A fitted model's guesses for known or invented materials:

tetragonal CoSn₂ (100)/tetragonal PrOI (001); ML-r2SCAN+rVV10 with HSE06 band edges (remark: this method failed a lab check; 4f levels left out); n-type Schottky barrier 1.6 eV
cubic Laves phase NdMg₂ (100)/cubic AgBr (100); ML-r2SCAN+rVV10 with HSE06 band edges (remark: this method failed a lab check; 4f levels left out); n-type Schottky barrier 0.3 eV
cubic VH₂ (111)/α-CaF₂ (111); ML-r2SCAN+rVV10 with HSE06 band edges (remark: this method failed a lab check); n-type Schottky barrier 3.4 eV
Fm-3m Co(100) on Pc Ag2ZnSiO4(010); ML-r2SCAN+rVV10 with HSE06 band edges (remark: this method failed a lab check); n-type Schottky barrier 0.3 eV